All results below come from a machine-learned surrogate that estimates what the named method would give; none is a calculation or measurement. Some random noise has been added.

The table lists the estimated r2SCAN energy of segregation (dopant at the optimal interface site minus dopant in the semiconductor) for one Al atom in an interstitial position at the interface between YIr2 (relaxed from COD 2310885) and Ge(110) (remark: an idealized interface) as about -4.0 eV.
What does estimated r2SCAN give for the interface segregation energy of Mg at a site normally held by Si at the interface between PtSi and SiGe(110) (remark: an idealized interface)? -2.2 eV.
The estimated r2SCAN number for the interface segregation energy (lowest-energy interface site minus semiconductor bulk site) of a substitutional B atom at the junction of Ag and SiGe(001) (remark: an idealized interface) is 0.13 eV.
The interfacial segregation energy (energy at the preferred interface site, taking the semiconductor interior as zero) for a substitutional Si atom at the interface that Ge(001) forms with amorphous Lu2O3 (remark: an idealized interface; a learned potential made the glass), according to estimated r2SCAN, is -1.95 eV.
The value we adopt for the estimated r2SCAN energy of segregation (dopant at the optimal interface site minus dopant in the semiconductor) of Ge substituting for Si at the interface between EuSi2 (ThSi2 type) and Si(110) (remark: an idealized interface) is -0.3 eV.
Checked the estimated r2SCAN segregation energy (energy change on moving the dopant from inside the semiconductor to its most stable interface site) for the N_Si substitutional defect at the interface of SiGe(001) with an overlayer of Sb (arsenic type) (remark: an idealized interface) and got -1.97 eV.
In estimated r2SCAN, the segregation energy (negative when the best interface site is more stable than a site inside the semiconductor) associated with substitutional Sb on the Si site at the interface that SiGe(001) forms with Pt2Si (remark: an idealized interface) is about -0.4 eV.
Using estimated r2SCAN, we find that the dopant segregation energy (best interface site relative to the semiconductor interior, negative if the interface is preferred) for a single Nb interstitial sitting between the MoSi2 film and the Ge(111) surface (remark: an idealized interface) is -3.2 eV.
For the interfacial dopant segregation energy of the Ta interstitial at the interface of amorphous Y0.6B0.4O1.5 on Si(001) (remark: an idealized interface; a learned potential made the glass), estimated r2SCAN yields 0.0 eV.
Applied to an extra Co atom between lattice sites at the plane of contact between YGa6 and SiGe(001) (remark: an idealized interface), estimated r2SCAN gives the interfacial segregation energy (energy at the preferred interface site, taking the semiconductor interior as zero) as -1.27 eV.
For a single C atom replacing Ge at the interface that Ge(001) forms with Pt2Ga3 (remark: an idealized interface), we find the estimated r2SCAN dopant segregation energy (positive if the dopant prefers the semiconductor interior to every interface site) to be -0.3 eV.
This section concerns Se on the Ge sublattice at the TiAl2/Ge(001) interface (remark: an idealized interface), whose segregation energy (dopant energy at the best interface site minus that inside the semiconductor) in estimated r2SCAN is about -2.6 eV.
